SrCu2GeSe4 [I222], (001) surface by ML-r2SCAN+rVV10 → ionization potential 5.20 eV
pseudobrookite-type Ta₃N₅(110) covered by Ru(0001) by ML-r2SCAN+rVV10 (remark: this method failed a lab check) → work of separation 2.34 J m-2
Al₄SiO₈ [P4̄m2], (100) surface plane, from the bulk band edges by ML-HSE06 hybrid DFT → ionization potential 8.66 eV
β-Al1.5In0.25Ga0.25O3/β-Al0.75Ga1.25O3 on β-AlIn0.25Ga0.75O3(−201) by an ML model of a dielectric-dependent hybrid + spin-orbit coupling (remark: this method failed a lab check) → conduction band step from β-Al₁.₅In₀.₂₅Ga₀.₂₅O₃ to β-Al₀.₇₅Ga₁.₂₅O₃ -0.43 eV
ScMnFe₄Al₂ [I4₁/amd], (110) surface plane by ML-r2SCAN meta-GGA → work function Φ 4.15 eV
melt-quenched amorphous As₁₀Ge₆Te₈₄ by ML-r2SCAN+D3 (remark: a learned potential made the glass) → form. energy 0.11 eV/atom
junction between Ga₀.₁₂₅In₀.₈₇₅As and InP₀.₄₃₇₅As₀.₅₆₂₅, (001) orientation, at the in-plane lattice constant of In₀.₇₅Al₀.₂₅As by ML-HSE06 + spin-orbit coupling (remark: this method failed a lab check) → valence band step from InAs₀.₅₆₂₅P₀.₄₃₇₅ to In₀.₈₇₅Ga₀.₁₂₅As 0.19 eV
Ba2CuSeO6 [Pmm2] by ML-HSE06 hybrid DFT → ε_inf 3.98